{"compound": "Co1 Fe8 In1 Mn1", "space_group": "P21, no. 4", "method": "ML-r2SCAN meta-GGA", "average linear thermal expansivity at T = 300 K [×10⁻⁶ K⁻¹]": 13}
{"compound": "C1 Hf4", "space_group": "Pm-3m, no. 221", "method": "ML-r2SCAN meta-GGA", "average linear thermal expansivity at T = 300 K [×10⁻⁶ K⁻¹]": 6}